Machine-learning estimates, not calculations

We ran ML-HSE06 on the Ag_Si-F_i pair in 4H-SiC and found that its binding energy evaluated at the conduction band's bottom is -0.79 eV. We ran ML-estimated HSE06 on the Be_Ge-Sb_Ge pair in germanium and found that its binding energy for E_F pinned at the conduction band's bottom is 0.76 eV. When the V_O-Mn_i complex in rutile SnO2 (P42/mnm) is calculated with surrogate HSE06, the charge-conserving binding energy for v_O(+2) + Mn_i(+4) → v_O–Mn_i(+6) is -2.31 eV. When a complex of substitutional antimony on the tungsten sublattice and an oxygen atom at an interstitial site in bulk 2H-WSe2 is calculated with ML-HSE06, the binding energy (Fermi level at mid-gap) is 0.01 eV. We ran estimated HSE06 on Cu on the W site next to Zr replacing a W atom in 2H-WS2 and found that its binding energy (positive if they attract) (Cu_W(0) + Zr_W(-1) → Cu_W–Zr_W(-1)) is 0.69 eV. When the Si-on-O substitution in the first coordination shell of In at a site normally held by Be in bromellite (BeO) is calculated with ML-HSE06, the binding energy (positive if they attract) (In_Be(+1) + Si_O(+6) → In_Be–Si_O(+7)) is -1.68 eV. When the Cl_As-F_As pair in zinc-blende GaAs is calculated with ML-estimated HSE06, the binding energy (positive if they attract) (Cl_As(+2) + F_As(0) → Cl_As–F_As(+2)) is 0.8 eV. When a single Fe interstitial directly beside substitutional Sr on the Ga site in β-Ga2O3 is calculated with ML-estimated HSE06, the binding energy of the pair in charge state 0 is 0.5 eV. We ran ML-predicted HSE06 on the Ga_Zr-Ti_Hf pair in HfZrO4 (Pc) (an ordered alloy) and found that its stabilization energy of the pair in Ga_Zr(+1) + Ti_Hf(0) → Ga_Zr–Ti_Hf(+1) is 0.33 eV. We ran ML-estimated HSE06 on the 1NN complex of W substituting for Hf with Nb on the Hf sublattice in monoclinic HfO2 and found that its pair binding energy (Nb_Hf(+1) + W_Hf(0) → Nb_Hf–W_Hf(+1)) is 0.05 eV. When the vanadium interstitial neighboring Li substituting for Mg in MgO (Fm-3m, #225) is calculated with surrogate DFT-HSE06, the binding energy E$_b$ for ($\mathrm{Li_{Mg}}$–$\mathrm{vanadium_{i}}$)$^{••}$ formed from $\mathrm{Li_{Mg}}$′ + $\mathrm{vanadium_{i}}^{•••}$ (energy cost of separating the pair) is 1.93 eV. We ran ML-HSE06 on a complex of O on the Si site and interstitial Cu in diamond cubic Si and found that its binding energy of the neutral pair is 1.51 eV. We ran ML-estimated HSE06 on N on O's site next to Re on Zr's site in monoclinic ZrO2 (P21/c) and found that its binding energy (positive if they attract) (N_O(-1) + Re_Zr(+2) → N_O–Re_Zr(+1)) is 1.18 eV. We ran ML-HSE06 on a complex of substitutional Be on the Si sublattice and F substituting for O in hafnon, HfSiO4 and found that its binding energy (positive if they attract) (Be_Si(0) + F_O(+1) → Be_Si–F_O(+1)) is 1.23 eV. We ran ML-HSE06 on a nearest-neighbor pair of titanium on the indium site and a sodium atom occupying a zinc site in crystalline InGaZnO4, with Ga and Zn ordered in rows and found that its binding energy with the Fermi level at the conduction band's bottom is 0.48 eV. We ran surrogate HSE06 on a single C atom replacing Si in the first coordination shell of an extra Li atom between lattice sites in quartz (SiO2) (P3221) and found that its binding energy (positive if they attract) (C_Si(0) + Li_i(0) → C_Si–Li_i(0)) is 1.89 eV. We ran ML-predicted HSE06 on the nearest-neighbour pair of the F_Te substitutional defect and the Te vacancy in zinc-blende ZnTe and found that its binding energy (positive if they attract) (between neutral defects) is 0.49 eV. We ran ML-HSE06 on a complex of F in place of one O atom and Sb replacing an Y atom in bixbyite Y2O3 and found that its reaction energy gain for F_O(-1) + Sb_Y(-2) → F_O–Sb_Y(-3) is 1.08 eV. When Mg replacing an Al atom paired with interstitial Cl in α-Al2O3 is calculated with ML-estimated HSE06, the binding energy for Mg_Al(0) + Cl_i(+2) → Mg_Al–Cl_i(+2) is 0.93 eV. When P at a site normally held by Si adjacent to Ga occupying one Ge site in zinc-blende SiGe (F-43m) (an ordered alloy) is calculated with ML-estimated HSE06, the binding energy when E_F lies at the valence band's top is 0.63 eV. We ran ML-predicted HSE06 on Be on In's site next to interstitial vanadium (V, which isn't a vacancy) in zinc-blende InP (F-43m) and found that its pair binding energy for neutral defects (positive = bound) is 2.02 eV. When Ag on Ti's site next to Ba on Ti's site in rutile TiO2 (P42/mnm) is calculated with ML-predicted HSE06, the neutral-state association energy is 0.76 eV. We ran ML-HSE06 on a single C interstitial and the F-on-N substitution on neighbouring sites in hexagonal GaN and found that its binding energy of the 0 complex is 2.46 eV. We ran ML-estimated HSE06 on Re at an Al site beside As on the Al site in wurtzite AlN (P63mc) and found that its reaction energy gain for As_Al(0) + Re_Al(+1) → As_Al–Re_Al(+1) is 0.75 eV.